# Neural-network predictions for materials that may not exist (not first-principles results)

We ran ML-r2SCAN on the (011) facet of BaSr₂FeO₅ (Immm, orthorhombic) and found that its ionization potential is 3.13 eV.
When MgMo on amorphous HfO2 is calculated with ML-r2SCAN (remark: a learned potential made the glass; this method failed a lab check), the effective work function of the metal on the dielectric is 3.32 eV.
When amorphous Ta69Bi16Sb15 oxide is calculated with ML-r²SCAN+rVV10 (remark: a learned potential made the glass), the per-atom formation energy is -2.64 eV atom⁻¹.
We ran ML-r2SCAN on Pb3Bi on amorphous HfSiO4 (remark: a learned potential made the glass) and found that its unrelaxed work of adhesion is 0.16 J/m2.
When the c-BN(001)/RuGa interface is calculated with ML-r²SCAN with HSE06 band edges (remark: this method failed a lab check), the barrier height ΦBn is 3.46 eV.
When melt-quenched amorphous Si₀.₈₂Zn₀.₁₂B₀.₀₆O₁.₈₅ is calculated with ML-r²SCAN+rVV10 (remark: a learned potential made the glass), the per-atom formation energy is -2.81 eV atom⁻¹.
When the interface of Al₀.₈₁₂₅In₀.₁₈₇₅As with In₀.₅Ga₀.₅As₀.₀₆₂₅P₀.₉₃₇₅ grown on Ge(001) is calculated with ML-HSE06 with spin–orbit coupling (remark: this method failed a lab check), the ΔEc (In₀.₅Ga₀.₅As₀.₀₆₂₅P₀.₉₃₇₅ relative to In₀.₁₈₇₅Al₀.₈₁₂₅As) is -0.07 eV.
When the (110) facet of SbCu (P4/nmm, tetragonal) is calculated with ML-r2SCAN, the surface formation energy is 0.39 J/m2.